Machine-learning estimates, not calculations

Crystal & System & Functional & Remark & Ε(-3/-4) − E_V [eV] \\
\hline
ferroelectric orthorhombic HfO2 & one Na atom in place of a host Hf atom with a single Re atom replacing Hf as its nearest neighbour & surrogate HSE06 & shallow levels aren't counted & 5.13 \\